ML estimates for real and hypothetical materials (not first-principles results)

Task: estimate the ML-r²SCAN result for La2Pd2Cd in P63/m.
Answer: predicted bandgap 0.00 eV

Task: estimate the ML-r²SCAN+rVV10 with HSE06 band edges result for Sb on Te's site in Ga2Te5 in I4/m (in the growth that favours it most) (remark: further charges may be stable).
Answer: midgap formation energy 0.68 eV

Task: estimate the ML-r²SCAN+D4 result for the (0001) surface plane of rhombohedral AsGeTe$_3$ in R$\bar{3}$, rhombohedral.
Answer: E$_{vac}$ − E$_{VBM}$ 5.00 eV

Task: estimate the ML-r²SCAN+rVV10 with HSE06 band edges result for Pt(001) on ZrO2-ended BaZrO3(001) (cubic perovskite structure).
Answer: φ$_{Bn}$ 2.36 eV

Q: What does ML-r²SCAN give for the (013) surface of Co5Ga6 in Immm?
A: The surface formation energy is 1.64 J/m^2.

Q: What does ML-GW (G₀W₀@r²SCAN) give for cubic Sr$_3$SbN in Pm$\bar{3}$m, cubic?
A: The predicted bandgap is 1.25 eV.

Q: What does ML-r²SCAN, quasi-harmonic to first order give for orthorhombic Be$_6$Zn$_4$Si$_5$Sn$_5$N$_{20}$ in I2$_1$2$_1$2$_1$, orthorhombic?
A: The mean linear thermal expansion coefficient at room temperature from r2SCAN is 4.4 10⁻⁶/K.

Task: estimate the ML-r²SCAN+rVV10 result for a dilute Zn solute in Bi in R-3m.
Answer: heat of solution ΔH$_{sol}$ from the pure element 0.89 eV